Surrogate-model predictions

Formula; Space group; System; Functional; Result
polar orthorhombic HfO2; -; C in place of one O atom paired with Lu replacing a Hf atom; ML-predicted HSE06; neutral-state association energy 2.88 eV
wurtzite GaN; P63mc; one Cu atom in an interstitial position in the first coordination shell of the Li interstitial; ML-HSE06; energy lowering upon pairing, Cu_i(+1) + Li_i(+1) → Cu_i–Li_i(+2) -0.14 eV